Learned estimates of DFT results for materials that may not exist (not calculations)

When ZnCdAgBO4 in P-1 is calculated with ML-r2SCAN, the ε_elec from r2SCAN is 4.12.
We ran ML-r2SCAN on the a-Al2O3–largely disordered IrTi interface (remark: a learned potential made the glass) and found that its unrelaxed work of separation is 3.75 J m⁻².
We ran ML-DD-RSH-CAM on interstitial B in MgB2C2 in Cmce (remark: further charges may be stable) and found that its (+/0) thermodynamic transition level above the valence band edge is 0.90 eV.
We ran ML-r2SCAN, from the Fermi surface on ThPb in C2/m and found that its mean free-carrier plasma frequency ωpl is 3.23 eV.
When Ag(001) on top of LiNbO3(11−20) (lithium niobate type) is calculated with ML-r2SCAN+rVV10 (remark: this method failed a lab check), the work of separation (WoS) is 0.65 J m⁻².
When SbSnO4 in P21/c is calculated with ML-r2SCAN and PBEsol+U, the ε(0) is 19.8.
When a-Si0.76Y0.17Al0.07O0.198N1.121 is calculated with ML-r2SCAN with HSE06's shift (remark: a learned potential made the glass; this method failed a lab check), the estimated Tauc optical gap is 4.28 eV.
We ran ML-r2SCAN+rVV10 with HSE06 band edges on Mo2C(010) [Pbcn] deposited on MgO2H2(0001) [P-3m1] (remark: this method failed a lab check) and found that its electron barrier height is 1.85 eV.
When AlTlPo2 in Pm is calculated with ML-r2SCAN+rVV10, the mh is 0.36 m_0.
We ran ML-r2SCAN+rVV10 on RbNiIn2Te4 in P-1 and found that its electron effective mass m* is 2.16 m_0.
When Sr2Bi2O2S3 in Fdd2 is calculated with ML-r2SCAN+rVV10, the mh is 0.42 m_0.
When a Cu2HgGeS4(001) [I-42m]/NdPdBi(100) [F-43m] junction is calculated with ML-r2SCAN+rVV10 with HSE06 band edges (remark: 4f levels left out), the valence band offset (Cu2HgGeS4 relative to NdPdBi) is -1.22 eV.